Properties predicted by machine learning for real and hypothetical materials (not simulated directly):

When Hf2Ir5B2P in P4/mbm is calculated with ML-r2SCAN, the E_form is -0.77 eV atom⁻¹.